Surrogate-model predictions for known or invented materials (not calculations):

ML-HSE06 run on BaO7Si2Zn2 (Cmcm, #63), Ni substituting for Zn (remark: further charges may be stable) finished: transition level ε(0/−) measured from the VBM = 4.6 eV
ML-DD-RSH-CAM run on lead titanium oxide (P4mm, #99), interstitial H (remark: further charges may be stable) finished: transition level ε(0/−) measured from the VBM = 3.4 eV